# Neural-network predictions for possibly hypothetical materials (not simulated directly)

MnFeNi2C4 (100) surface in C2/m; ML-RPBE; hydrogen adsorption energy calculated with the RPBE functional -0.27 eV